Surrogate-model predictions

| Crystal | Method | Remark | Work of separation (WoS) [J m⁻²] |
|---|---|---|---|
| film of cubic ZrB12(100) on scheelite CaWO4(001) | estimated r2SCAN+rVV10 | this method failed a lab check: work of separation | 1.38 |